Estimates for ideal, clean interfaces

crystal, theory, remark, result
Fm-3m Co2FeAl(110) on Pm-3m YB6(110), surrogate r2SCAN+rVV10, -, separation work 3.54 J/m2
VIr3(100) deposited on GeSb2Te4(0001), surrogate r2SCAN+rVV10, this method failed a lab check: work of separation, separation work 2.14 J/m2
Ta2O5(100) deposited on Zn2PN3(100), surrogate r2SCAN+rVV10, -, separation work 1.9 J/m2
C2/c CaAl4O7(100) on C2/c SrGa4O7(100), surrogate r2SCAN+rVV10, -, separation work 2.32 J/m2
Ca(001) deposited on LiAlO2(100), surrogate r2SCAN+rVV10, this method failed a lab check: a work of adhesion's change between two substrates, ideal work of separation (W_sep) 0.49 J/m2
Cd(10-11) deposited on KAuO2(010), surrogate r2SCAN+rVV10, this method failed a lab check: work of separation, separation work 0.28 J/m2
Imm2 Cu2GeTe3(010) on I41/amd BaCu2O2(001), surrogate r2SCAN+rVV10, this method failed a lab check: work of separation, separation work 0.82 J/m2
Pd3S(111) deposited on Pt(111), surrogate r2SCAN+rVV10, -, separation work 3.08 J/m2
Pd(111) deposited on BaS3(101), surrogate r2SCAN+rVV10, this method failed a lab check: work of separation, separation work 1.5 J/m2
Ca(111) deposited on Sc5Si3(0001), surrogate r2SCAN+rVV10, -, separation work 1.68 J/m2
CuS(0001) deposited on Ru2Si(001), surrogate r2SCAN+rVV10, -, separation work 2.39 J/m2
Y(0001) on Ni2Si(100) (Co2Si structure), surrogate r2SCAN+rVV10, "this method has passed no lab check, and failed one on pairs that react", ideal work of separation (W_sep) 3.62 J/m2